Calculated results with some random noise added

{"compound": "HfO2", "space_group": "Pca21", "system": "1NN complex of Zr occupying one Hf site with a single O vacancy", "method": "approximate HSE06", "binding energy for Zr_Hf(0) + v_O(-1) → Zr_Hf–v_O(-1) [eV]": 0.46}